formula  space group  system  method  remark  result
InSbSn₃  C2/m, no. 12  -  ML-r2SCAN meta-GGA  -  formation enthalpy 0.00 eV atom⁻¹
CNbV₂  C2/m, no. 12  (11-3) surface plane  ML-r2SCAN meta-GGA  -  surface energy per unit area 2.59 J m⁻²
magnesium niobate (MgNb₂O₆)  R3, no. 146  -  ML-r2SCAN meta-GGA  without LO-TO splitting  ω_max(Γ) 879 1/cm
Ga₂NbPd₉  P4/mmm, no. 123  -  ML-r2SCAN meta-GGA  -  plasma energy 2.96 eV
a-Sc₆₂N₃₂H₆ (2.860 g/cc)  -  -  ML-r2SCAN meta-GGA  a learned potential made the glass  static dielectric constant 16.1
V2B3 on Si(111)  -  -  ML-r2SCAN meta-GGA  -  interface energy per unit area 1.68 J m⁻²
Mg₆₀Co₂₅Ta₁₅ amorphous alloy  -  -  ML-r2SCAN meta-GGA  a learned potential made the glass  formation energy 0.16 eV atom⁻¹
Ca₃O₇Ti₂  Cmc2₁, no. 36  -  ML-HSE06 hybrid DFT  -  predicted bandgap energy 4.10 eV
Be2SnSiP4  I-4  -  ML-r2SCAN meta-GGA  -  lattice contribution to the thermal conductivity at room temperature (directional average, single isotope per element, r2SCAN + BTE) 48 W/mK
K₂B₂O₄(OH)₄·6H₂O  P-1, no. 2  -  ML-HSE06 hybrid DFT  -  high-frequency dielectric constant 2.16
CoN₂Ni₂Ti₂  Cmce, no. 64  (001) surface plane  ML-r2SCAN meta-GGA  -  WF 4.25 eV
RbOH·H2O  Cmc21  Sr on Rb's site, in the growth that favours it most  ML-r²SCAN with HSE06 band edges  further charges may be stable  formation energy with the Fermi level at midgap 0.67 eV
HgMg₃Se₄  P-43m, no. 215  Pd on the Mg site  ML-HSE06 hybrid DFT  further charges may be stable  (0/+1) charge transition level above the VBM 0.52 eV
lithium metatitanate (Li₂TiO₃)  Imm2, no. 44  300 K  ML-r2SCAN meta-GGA  -  monoisotopic lattice thermal conductivity 9.1 W/mK
amorphous 38.9Al₂O₃–38.9BaO–18.1SiO₂–4.2SrO (mol%)  -  -  ML-r²SCAN with HSE06's shift  a learned potential made the glass; this method failed a lab check  predicted E_g (Tauc) 5.57 eV
AlAs(110)/NiB interface  -  -  ML-r2SCAN meta-GGA  -  interface energy per unit area 1.01 J m⁻²
NbPdZr  P4/nmm, no. 129  -  ML-r2SCAN meta-GGA  -  plasma energy 4.55 eV
IrO₆SbSr₂  C2/m, no. 12  -  ML-r²SCAN+U and HSE06  -  static k value 13.8
Al₃H₂N₁₁Si₅Zn₃  P2₁2₁2₁, no. 19  missing N atom  ML-r²SCAN with HSE06 band edges  further charges may be stable  (-1/0) charge transition level above the VBM 4.05 eV
bismuth monochloride (BiCl)  C2/m, no. 12  (201) surface plane  ML-r²SCAN+rVV10  -  surface energy per unit area 0.18 J m⁻²
Al₂CrMnTiZn₂  P4mm, no. 99  -  ML-r2SCAN meta-GGA  -  predicted bandgap energy 0.00 eV
VAgP₂S₆ (2L)  -  -  ML-r²SCAN+rVV10  this method failed a lab check  work of adhesion 0.249 J m⁻²
In₀.₃₁₂₅Al₀.₁₈₇₅Ga₀.₅As₀.₆₂₅P₀.₃₇₅/Zn₀.₄₃₇₅Cd₀.₃₁₂₅Mg₀.₂₅Se heterojunction on a (110) InP₀.₈₁₂₅Sb₀.₁₈₇₅ substrate  -  -  ML-HSE06 with spin–orbit coupling  this method failed a lab check  band offset VBM(first layer) − VBM(second layer) 0.97 eV
amorphous 56.6Bi₂O₃–24.6CaO–7.4Al₂O₃–11.5MgO (mol%)  -  -  ML-r²SCAN with HSE06's shift  a learned potential made the glass; this method failed a lab check  predicted E_g (Tauc) 3.10 eV